These calculated values have been blurred a little, so none is exact

Calculations on a complex of boron substituting for carbon and fluorine substituting for carbon in 4H-SiC [#186] with approximate DFT-HSE06 yield a transition level above valence band (+2/0) of 0.94 eV.